ML-DFT (r2SCAN) predicts that orthorhombic LaMn2Al4B12 (space group Pmmm) has an αV/3 at 300 K of 7.8 10⁻⁶/K.

ML-DFT (r2SCAN) gives triclinic C15H16AlN3O (space group P-1) an αV/3 at 300 K of 20.9 10⁻⁶/K.

ML-r2SCAN, quasi-harmonic to first order predicts that tetragonal MgY4C5 (space group I4/m) has an αV/3 at 300 K (r2SCAN) of 8.5 10⁻⁶/K.

ML-DFT (r2SCAN) gives orthorhombic LaInSe3 (space group Pnma) an αV/3 at 300 K of 13.4 10⁻⁶/K.

ML-r2SCAN, quasi-harmonic to first order predicts that triclinic BiVO4 (space group P-1) has an αV/3 at 300 K (r2SCAN) of 9.5 10⁻⁶/K.

ML-r2SCAN, quasi-harmonic to first order predicts that Ta7Nb8SbO16 (space group I4/mmm) has an αV/3 at 300 K (r2SCAN) of 5.5 10⁻⁶/K.

ML-DFT (r2SCAN) gives trigonal ScInB (space group P-3m1) an αV/3 at 300 K of 12.1 10⁻⁶/K.

ML-r2SCAN+rVV10, quasi-harmonic to first order predicts that monoclinic Na4HgP2 (space group Cc) has an αV/3 at 300 K (r2SCAN) of 27.5 10⁻⁶/K.

ML-r2SCAN, quasi-harmonic to first order predicts that orthorhombic Ca2Gd2AlInO8 (space group Pmn2_1) has an αV/3 at 300 K (r2SCAN) of 9.0 10⁻⁶/K.

ML-r2SCAN, quasi-harmonic to first order predicts that orthorhombic Pb(OH)Cl (space group Pnma) has an αV/3 at 300 K (r2SCAN) of 22.9 10⁻⁶/K.

ML-DFT (r2SCAN) gives trigonal Lu8AlGa3 (space group P-3m1) an αV/3 at 300 K of 11.8 10⁻⁶/K.

ML-r2SCAN, quasi-harmonic to first order predicts that C6H4N8O3 (space group C2/c) has an αV/3 at 300 K (r2SCAN) of 21.7 10⁻⁶/K.